The (11-1) surface of UY2Cs3S6 (C2/m) was studied in ML-r2SCAN+rVV10, where its surface energy σ equals 0.56 J/m².
Within ML-r2SCAN meta-GGA, SnCu2SiSe4 (Pmn21) is found to have an effective mass of a hole (m*_h) of 0.72 mₑ.
Within ML-r2SCAN meta-GGA, Sc7Ce (Fm-3m) is found to have an unscreened plasma frequency of 2.24 eV.
a film of largely disordered Al3Cd on amorphous Al2O3 was studied in ML-r2SCAN meta-GGA (remark: a learned potential made the glass; this method failed a lab check), where its effective work function equals 3.56 eV.
The (103) surface of Sn2CoBaO6 (Pmmn) was studied in ML-r2SCAN meta-GGA, where its surface energy σ equals 1.00 J/m².
Within ML-r2SCAN meta-GGA, melt-quenched amorphous Si0.76La0.24O1.88 (remark: a learned potential made the glass) is found to have a predicted E_gap (incl. tail states) of 4.52 eV.
The (010) surface of KFr2Sb3Se6 (P2/c) was studied in ML-r2SCAN+rVV10, where its valence band maximum below the vacuum level equals 4.35 eV.
Ni4Ti2ZrSb4 (I-42m) was studied in ML-r2SCAN meta-GGA, where its modulus of rigidity (G) equals 68 GPa.
The (113) surface of Sn3Al3Pr10 (P4/mmm) was studied in ML-r2SCAN meta-GGA, where its energy of hydrogen adsorption with the regularized-restored SCAN (r²SCAN) functional equals -1.10 eV.
Within ML-r2SCAN with HSE06's shift, melt-quenched amorphous SiAlCaOxNy (Si:Al:Ca = 67:25:8, O:N = 83:17) (remark: a learned potential made the glass; this method failed a lab check) is found to have a predicted band gap energy by the Tauc method of 5.92 eV.
Within ML-r2SCANh, WU2Mg3Ba6O18 (Fm-3m) is found to have a static dielectric constant κ of 18.5.
a Mo(110)/monoclinic tungsten trioxide-type WO3(010) stack was studied in ML-r2SCAN+rVV10 with HSE06 band edges, where its E_c − E_F at the interface equals -0.13 eV.
Within ML-r2SCAN meta-GGA, YAu on Si(001) is found to have an interfacial energy per unit area (γ_int) of 0.24 J/m².
Within ML-HSE06 + spin-orbit coupling, the In0.1875Al0.125Ga0.6875P/Ga0.625Al0.375As heterojunction on Zn0.375Cd0.625Se(001) (remark: this method failed a lab check) is found to have a valence-band offset (In0.1875Al0.125Ga0.6875P minus Al0.375Ga0.625As) of -0.15 eV.
Within ML-r2SCAN meta-GGA, the dilute limit of Ru doping in Nb is found to have a solution energy relative to the elemental solute of -1.14 eV.
The (001) surface of YCu2Ge2 (I4/mmm) was studied in ML-DFT (PBEsol), where its WF equals 3.24 eV.